Surrogate-model predictions

Crystal & Symmetry & System & Theory & Result \\
\hline
theta-Al2O3 & C2/m & nearest-neighbor pair of titanium substituting for aluminum and beryllium substituting for aluminum & surrogate HSE06 & pair binding energy for a Fermi level at mid-gap 0.73 eV \\
cubic Sc2O3 & - & nearest-neighbour pair of a single C interstitial and the K interstitial & surrogate HSE06 & E_B (neutral) 2.31 eV \\
cubic BAs & - & Ca_B-V_As complex & surrogate HSE06 & fixed-charge binding energy for Ca_B(0) + v_As(+1) → Ca_B–v_As(+1) 2.69 eV \\
β-Ga2O3 & C2/m & P_O-Sn_Ga pair & ML-HSE06 & binding energy for all-neutral constituents 2.25 eV \\
rock-salt MgO & - & K_i interstitial beside the O vacancy & surrogate HSE06 & pair binding energy at total charge +3 -0.62 eV \\
rutile SnO2 & P42/mnm & Al on Sn's site next to W on Sn's site & estimated HSE06 & binding energy with the Fermi level at mid-gap 1.02 eV \\
HfZrO4 & Pc & Be at a site normally held by Zr immediately neighbouring interstitial C, an ordered alloy & ML-predicted HSE06 & binding energy of the neutral pair 6.61 eV \\
hexagonal GaN & - & Li at an interstitial site as a nearest neighbour of an interstitial F atom & ML-estimated HSE06 & binding energy for F_i(-1) + Li_i(+1) → F_i–Li_i(0) 0.91 eV \\
bixbyite Y2O3 & - & Ge_Y-S_O complex & ML-estimated HSE06 & defect-pair binding energy for Ge_Y(+1) + S_O(+2) → Ge_Y–S_O(+3) 1.07 eV \\
4H-SiC & - & F on C's site next to S on C's site & estimated HSE06 & stabilization energy of the pair in F_C(+1) + S_C(+1) → F_C–S_C(+2) 0.89 eV \\
beta-Si3N4 & - & substitutional titanium on the silicon sublattice next to interstitial carbon & ML-predicted HSE06 & binding energy (attraction positive) for Ti_Si(0) + C_i(+2) → Ti_Si–C_i(+2) 0.55 eV \\
wurtzite AlN & - & In_Al-N_i pair & ML-HSE06 & pair binding energy at total charge +1 -0.2 eV \\